Estimates for ideal, clean interfaces

- Fd-3m Ti2C(111) on P63/mmc MoTe2(0001): estimated r2SCAN+rVV10 (remark: this method failed a lab check: work of separation) W_sep 2.2 J/m^2
- rhombohedral BiI3(0001) covered by cubic Nb3Sn(111): estimated r2SCAN+rVV10 (remark: this method failed a lab check: work of separation) W_sep 1.3 J/m^2
- Fd-3m YNi2(111) on Pm-3m SrHg(111): estimated r2SCAN+rVV10 W_sep 2 J/m^2
- Pb(111) in contact with Sb2O3(100): estimated r2SCAN+rVV10 (remark: this method failed a lab check: a work of adhesion's change between two substrates) W_sep 0.2 J/m^2
- Pm-3n V3Si(100) on P4/nmm PrOCl(001): estimated r2SCAN+rVV10 (remark: this method failed a lab check: work of separation) W_sep 0.7 J/m^2
- P63/mmc Pt2B(0001) on Fd-3m C(111): estimated r2SCAN+rVV10 (remark: this method failed a lab check: work of separation) W_sep 4.4 J/m^2
- trigonal NiTe2(0001) covered by tetragonal Zr2Ni(101): estimated r2SCAN+rVV10 W_sep 2.7 J/m^2
- Pm-3m YAg(111) on C2/m TaAs2(10-1): estimated r2SCAN+rVV10 W_sep 2.6 J/m^2